Machine-learning estimates for known or invented materials (not first-principles results)

Within ML-r²SCAN, amorphous Si–La–Ti–O (15.3 at.% Si, 13.9 at.% La, 6.4 at.% Ti and 64.3 at.% O) (remark: a learned potential made the glass) is found to have a static dielectric constant of 15. amorphous Si–Al–B–O–N (28.9 at.% Si, 7.4 at.% Al, 2.7 at.% B, 36.5 at.% O and 24.4 at.% N) was studied in ML-r2SCAN with HSE06's shift (remark: a learned potential made the glass; this method failed a lab check), where its estimated Tauc gap equals 5.4 eV. CrFe2Sb2(PO4)6 (R-3) was studied in ML-r2SCAN+U and HSE06, where its electronic permittivity equals 3.0. N vacancy in MgCd2N2 (P-3m1) was studied in ML-DD-RSH-CAM (remark: further charges may be stable), where its transition level above valence band (+1/0) equals 0.9 eV. Within ML-r2SCAN+rVV10 with HSE06 band edges, ZrSiS/single-layer α-In2Se3 (octahedral In down) (remark: this method failed a lab check) is found to have an electron barrier of -0.2 eV. Within ML-r2SCAN+U, the (100) surface of Mn3Pa2O8 (#12) (from the bulk band edges) is found to have an ionization energy of 4.4 eV. Within ML-r²SCAN, Hf6Mg3Sc5Sn (#82) is found to have an estimated band gap of 0.0 eV. Cd5Bi2S5O6 (#147) was studied in ML-r2SCAN+rVV10, where its shear modulus equals 22 GPa. Within ML-RPBE, the (100) surface of ZrTaGa4 (Pmmm) is found to have an adsorption energy of O by RPBE of -1.0 eV. The (001) surface of Pd7Ga2Sn (#139) was studied in ML-r²SCAN, where its work function equals 4.5 eV. Within ML-HSE06, amorphous SiSe (atomic ratio Si:Se = 34:66) (remark: a learned potential made the glass) is found to have an estimated gap without tail states of 3.0 eV. Within ML-r2SCAN+rVV10 with HSE06 band edges, the WS2(0001) (P63/mmc)/ScPO4(110) (I41/amd) interface is found to have a valence offset (film less substrate) of 4.0 eV. Ca10BeGa6Ge13 (#12) was studied in ML-r²SCAN, where its shear modulus equals 38 GPa. C12H8CdN8S2 (#2) was studied in ML-r2SCAN+rVV10, where its bulk modulus equals 16 GPa. Within ML-r²SCAN, SrY2F8 (#123) is found to have a hole mass of 4 m_e. A neutral Ra vacancy in RaTiO3 (R3m) (Ra-rich) was studied in ML-r²SCAN, where its formation energy equals 9.4 eV. Within ML-r2SCAN+rVV10 with HSE06 band edges, a Nb3Si(110) (P42/n)/ZnSb(010) (Pbca) Schottky contact (remark: this method failed a lab check) is found to have an electron barrier of 0.5 eV. the Y2SiO5(11-1) (C2/c)/Nb2O5(111) (C2/c) interface was studied in ML-r2SCAN+rVV10 with HSE06 band edges, where its valence offset (film less substrate) equals 0.2 eV. Within ML-r²SCAN, NaBa3RuNb4O15 (#26) is found to have an estimated band gap of 0.0 eV. The (10-10) surface of Fr4YScAg2Br12 (#148) was studied in ML-r²SCAN, where its surface energy equals 0.2 J/m². Within ML-r²SCAN, the (001) surface of Y4Pd10In21 (C2/m) is found to have a work function of 4.3 eV. Within ML-r2SCAN with HSE06 band edges, interstitial Li in V2O5 (Cc) (remark: further charges may be stable) is found to have a transition level above valence band (+1/0) of 2.6 eV. amorphous Mg0.8Zn0.2O1.4 on GaN was studied in ML-r2SCAN with hybrid band edges (remark: a learned potential made the glass; this method failed a lab check), where its electron barrier equals 0.8 eV. K2TiN2 (#72) was studied in ML-r²SCAN, where its hole mass equals 1.1 m_e. Hf4GeAlC2 (#187) was studied in ML-LDA, where its formation energy equals -0.9 eV per atom. GaAs(001) with a Ru2B3 overlayer was studied in ML-r2SCAN with HSE06 band edges (remark: this method failed a lab check), where its electron barrier equals 0.6 eV. RbMnUCl6 (#163) was studied in ML-r2SCAN+U, where its estimated band gap equals 1.9 eV. Within ML-r2SCAN+rVV10, the (11-20) surface of CdAlAsSe (#160) is found to have an ionization energy of 5.8 eV. The (210) surface of LiBaPt (Pnma) was studied in ML-r²SCAN, where its work function equals 2.5 eV. Sr2Sn (#62) was studied in ML-r²SCAN (remark: without LO-TO splitting), where its highest zone-center phonon equals 143 cm⁻¹. amorphous Nb95Hf5 oxide was studied in ML-r2SCAN+rVV10 (remark: a learned potential made the glass), where its formation energy equals -2.9 eV/atom. Within ML-r²SCAN, LiZn2Ge (Fm-3m) is found to have a plasma frequency of 8.2 eV.